- CoInF4(100) slab [C2/c, #15]: ML-r2SCAN valence band maximum below the vacuum level 5.20 eV
- YBa4Ga [Cmmm], (110) surface: ML-r2SCAN γ_surf 0.37 J/m2
- AgTa0.5Nb0.5O3–BaHf0.25Ge0.75O3 heterointerface, pseudomorphic on CaTiO3(001): an ML model of a dielectric-dependent hybrid + SOC (remark: this method failed a lab check) valence band offset ΔEv (positive if lower in BaHf0.25Ge0.75O3) 1.04 eV
- Hf3IrB3 [Cmcm]: ML-r2SCAN predicted energy band gap 0.00 eV
- Sc2ZnGeO6 [Pmm2, #25]: ML-r²SCAN+U predicted energy band gap 3.18 eV
- Sn2CdMgAs4 [I-4, #82], carbon atom occupying an arsenic lattice site: ML-DD-RSH-CAM (remark: further charges may be stable) charge-state transition level (0/-1) referenced to the VBM 0.01 eV
- NaTa0.25Sb0.75O3/CaGeO3 on AgNbO3(001): an ML model of a dielectric-dependent hybrid + SOC (remark: this method failed a lab check) valence band offset ΔEv (positive if lower in CaGeO3) -0.52 eV
- Ge–Si0.53125Ge0.46875 heterointerface, pseudomorphic on Si0.375Ge0.625(001): ML-HSE06 + SOC (remark: this method failed a lab check) valence band offset ΔEv (positive if lower in Si0.53125Ge0.46875) 0.50 eV